Predictions of a model fitted to DFT for materials that may not exist (not first-principles results)

compound, symmetry, functional, elastic modulus (E) [GPa]
zinc nickel manganese oxide ZnNiMnO₄, "P4₁22, tetragonal", ML-r²SCAN+U, 202
ordered Ba₂DyIn₁.₅Ga₁.₅O₁₁, "P1, triclinic", ML-r2SCAN, 108
LiGaBr₄ (lithium tetrabromogallate), "P2₁/c, monoclinic", ML-r²SCAN+rVV10, 19.5
In₃ZrH₄S₂, "P3m1, trigonal", ML-PBEsol, 39.5
intermetallic Pd₃Ag₂Au, "P2₁/m, monoclinic", ML-r2SCAN, 120
CsCu₃P₃O₈F₆, "C2/c, monoclinic", ML-r2SCAN, 38.3
Ti₂₁Te₂O, "P-3m1, trigonal", ML-r²SCAN+rVV10, 144
NiPd4SnCu, P4/mmm, ML-r2SCAN, 137